ML-r2SCAN shifted to the HSE06 gap predicts that Ce(CO2)Cl (space group Cmcm) has a refractive index along the c axis at 589 nm of 1.85. ML-DFT (r2SCAN) gives HoRh₃Si₂ (space group C2/m) a V/N of 15.5 A^3/atom. ML-r2SCAN+rVV10 gives As₂BeRb₄ (space group R-3m) (at T = 300 K) a c-axis lattice thermal conductivity of 0.74 W/m-K. ML-r2SCAN+rVV10 gives F₂O₂Te (space group P-4b2) an energy difference between the first and second conduction bands of 2.49 eV. ML-r2SCAN+U predicts that Zr2CoSbO6 (space group P21/c) has a vibrational Helmholtz energy A_vib at 298 K of 31 meV/atom. ML-DFT (r2SCAN) predicts that CaSO3 (space group Pnma) has an E_g (r2SCAN, no SOC) of 5.13 eV. ML-DFT (r2SCAN) gives B₃₀Ba₂Mg₃ (space group P4) a vibrational Helmholtz energy A_vib at 50 K of 115.1 meV/atom. ML-DFT (r2SCAN) gives As₂InNi₅ (space group Cmm2) a maximum Drude plasma frequency of 3.62 eV. ML-r2SCAN+rVV10 predicts that a film of CaTe(100) on HfO₂(001) [Pbca] has an interfacial dipole shift of -0.76 eV. ML-DFT (r2SCAN) predicts that InMgY (space group P-62m) has a V/N of 25.3 A^3/atom. ML-r2SCAN+rVV10 with HSE06 band edges predicts that RbYS₂(10-14) with a CuS(0001) overlayer (remark: this method failed a lab check) has a φ_Bp of 2.22 eV. ML-r2SCAN+rVV10 gives AuS₂Tl (space group P4₂/m) a vibrational Helmholtz energy A_vib at 100 K of 18.6 meV/atom. ML-r2SCAN+rVV10 predicts that AgLa₃SiTe₇ (space group P-62m) has an estimated bandgap volume deformation potential α_V of 1.80 eV. ML-DFT (r2SCAN) gives In2VF6 (space group P-3m1) a vibrational Helmholtz energy A_vib at 600 K of -137 meV/atom. ML-DFT (r2SCAN) predicts that GaRhSr₃ (space group P2₁/m) has a reflectivity for light of wavelength 450 nm of 46.4 %. ML-r2SCAN+rVV10 predicts that Bi₃In₂Sn₂ (space group Cmmm) has a transverse acoustic velocity of 1.011 km/s. ML-r2SCAN+rVV10 and r2SCAN predicts that AsBa₂BiOSr₂ (space group R-3m) has a polaron mass for electrons of 0.279 mₑ. ML-DFT (r2SCAN) predicts that Ir₃RuV₄ (space group Pmma) has a C44 of 137.5 GPa. ML-r2SCAN+rVV10 with HSE06 band edges predicts that an O vacancy (V_O) in GaO (space group P6₃/mmc) (growth conditions most conducive to defect formation) (remark: further charges may be stable) has a defect formation energy ΔH_D,q (q = +2, E_F = E_V) of -0.14 eV. ML-r2SCAN+rVV10 predicts that Ag5PSe4 (space group P1) has a density ρ of 6.68 g/cm³. ML-DFT (r2SCAN) predicts that Ba2Ni3CuP4 (space group P-4m2) has an α_s (opaque sample) of 47.6 %. ML-DFT (r2SCAN) gives AlS₂Y (space group R-3m) a r.m.s. Fermi speed of 4.44 ×10⁵ m/s. ML-DFT (r2SCAN) predicts that Ir₂Ni₄Rh (space group C2/m) has an incompressibility K of 256 GPa. ML-r2SCAN+rVV10 predicts that C₁₇H₁₄CuN₃Au (space group P1) has a v_m of 1.75 km/s.